# Estimates from a network trained on simulations (not first-principles results)

MnGaN2 (Pna2_1), (100) slab, from the bulk band edges by ML-DFT-HSE06 => IP 5.2 eV
FeGaO3 (R-3), (11-23) slab, from the bulk band edges by ML-r²SCAN+U => IP 7.3 eV
LiBaLuSe3 (Cmcm), (150) slab, from the bulk band edges by ML-DFT-r2SCAN => IP 4.8 eV
AgC4N2H4Cl2 (C2/m), (20-1) slab, from the bulk band edges by ML-r²SCAN+rVV10 => IP 6.2 eV
YAuS2 (P2_12_12_1), (012) slab, from the bulk band edges by ML-DFT-HSE06 => IP 6.4 eV
BaZn2As2 (P-3m1), (11-21) surface, from the bulk band edges by ML-DFT-r2SCAN => IP 3.6 eV
K2TiF6 (P-3m1), (10-11) slab, from the bulk band edges by ML-DFT-HSE06 => IP 10.2 eV
RbGaS2 (C2/c), (11-1) slab, from the bulk band edges by ML-DFT-HSE06 => IP 5.8 eV